Output of a DFT surrogate for possibly hypothetical materials

Within ML-r²SCAN shifted to the HSE06 gap, K2PbS3 in P63/mcm is found to have a threshold energy for direct absorption of 1 per micrometer of 1.93 eV.
Within ML-r²SCAN+rVV10 shifted to the HSE06 gap, C17H14ClBrO2S in P-1 is found to have a threshold energy for direct absorption of 1 per micrometer of 4.09 eV.
K2CuTaS4 in Fddd was studied in ML-r²SCAN+rVV10 shifted to the HSE06 gap, where its threshold energy for direct absorption of 1 per micrometer equals 3.56 eV.
Within ML-r²SCAN shifted to the HSE06 gap, CuAlGeSiN4 in P21/m is found to have a threshold energy for direct absorption of 1 per micrometer of 3.43 eV.
NTeI in P21/c was studied in ML-r²SCAN+rVV10 shifted to the HSE06 gap, where its threshold energy for direct absorption of 1 per micrometer equals 1.91 eV.
Within ML-r²SCAN shifted to the HSE06 gap, AgLi2TlF6 in R3 is found to have a threshold energy for direct absorption of 1 per micrometer of 2.93 eV.
NaFeF4 (sodium tetrafluoroferrate) in P21/c was studied in ML-r²SCAN+U shifted to the HSE06 gap, where its threshold energy for direct absorption of 1 per micrometer equals 5.25 eV.
Within ML-r²SCAN+rVV10 shifted to the HSE06 gap, Li2PbThS4 in P2/m is found to have a threshold energy for direct absorption of 1 per micrometer of 3.13 eV.
Bi2Ge2O7 in P41212 was studied in ML-r²SCAN shifted to the HSE06 gap, where its threshold energy for direct absorption of 1 per micrometer equals 4.41 eV.
Within ML-r²SCAN+U shifted to the HSE06 gap, Mn5Al2H5Ru3Br12F18 in R3 is found to have a threshold energy for direct absorption of 1 per micrometer of 2.33 eV.
MgHgO2 in Pmc21 was studied in ML-r²SCAN shifted to the HSE06 gap, where its threshold energy for direct absorption of 1 per micrometer equals 2.47 eV.
Within ML-r²SCAN shifted to the HSE06 gap, Sr7HgO8 in C2 is found to have a threshold energy for direct absorption of 1 per micrometer of 3.40 eV.
Within ML-r²SCAN+U shifted to the HSE06 gap, La3YCr4O16 in P1 is found to have a threshold energy for direct absorption of 1 per micrometer of 2.01 eV.
Within ML-r²SCAN shifted to the HSE06 gap, Tl9Sn2Rh2F20 in C2/m is found to have a threshold energy for direct absorption of 1 per micrometer of 1.78 eV.
Within ML-r²SCAN+rVV10 shifted to the HSE06 gap, C8H12Br2O4S2Zn in P21 is found to have a threshold energy for direct absorption of 1 per micrometer of 4.97 eV.
Ca2ZrSe4 in Pbam was studied in ML-r²SCAN+rVV10 shifted to the HSE06 gap, where its threshold energy for direct absorption of 1 per micrometer equals 1.89 eV.
Within ML-r²SCAN shifted to the HSE06 gap, Ca2CdIrS6 in R-3 is found to have a threshold energy for direct absorption of 1 per micrometer of 1.22 eV.
Within ML-r²SCAN+rVV10 shifted to the HSE06 gap, GeOS in Pmm2 is found to have a threshold energy for direct absorption of 1 per micrometer of 3.49 eV.
Within ML-r²SCAN+rVV10 shifted to the HSE06 gap, Ra2Ti2Ag6Te3O15 in P1 is found to have a threshold energy for direct absorption of 1 per micrometer of 3.52 eV.
NdCrOsO6 in P-31c was studied in ML-r²SCAN shifted to the HSE06 gap, where its threshold energy for direct absorption of 1 per micrometer equals 1.85 eV.
SnMnF4 in I4/mcm was studied in ML-r²SCAN shifted to the HSE06 gap, where its threshold energy for direct absorption of 1 per micrometer equals 4.54 eV.
Within ML-r²SCAN+rVV10 shifted to the HSE06 gap, TlSbSe2 in Pnma is found to have a threshold energy for direct absorption of 1 per micrometer of 1.44 eV.
Within ML-r²SCAN+rVV10 shifted to the HSE06 gap, HgGa2Te2Se2 in C2 is found to have a threshold energy for direct absorption of 1 per micrometer of 1.63 eV.
Within ML-r²SCAN+rVV10 shifted to the HSE06 gap, Li2MgGeSe4 in P21 is found to have a threshold energy for direct absorption of 1 per micrometer of 3.20 eV.
TlAuI3 in Fmmm was studied in ML-r²SCAN+rVV10 shifted to the HSE06 gap, where its threshold energy for direct absorption of 1 per micrometer equals 1.28 eV.
PtSc2 in P321 was studied in ML-r²SCAN shifted to the HSE06 gap, where its threshold energy for direct absorption of 1 per micrometer equals 0.85 eV.
Sr5Ti2N7 in P-1 was studied in ML-r²SCAN shifted to the HSE06 gap, where its threshold energy for direct absorption of 1 per micrometer equals 2.45 eV.
Sr2CdS3 in Pnma was studied in ML-r²SCAN+rVV10 shifted to the HSE06 gap, where its threshold energy for direct absorption of 1 per micrometer equals 3.27 eV.
GaAlSnO5 in Cm was studied in ML-r²SCAN shifted to the HSE06 gap, where its threshold energy for direct absorption of 1 per micrometer equals 4.53 eV.
Li3KSb2O5 in Cm was studied in ML-r²SCAN+rVV10 shifted to the HSE06 gap, where its threshold energy for direct absorption of 1 per micrometer equals 4.16 eV.
ZnNd2PtO6 in P21/c was studied in ML-r²SCAN shifted to the HSE06 gap, where its threshold energy for direct absorption of 1 per micrometer equals 3.73 eV.
Rb4Hf2Te2MoO15 in P21/c was studied in ML-r²SCAN+rVV10 shifted to the HSE06 gap, where its threshold energy for direct absorption of 1 per micrometer equals 4.43 eV.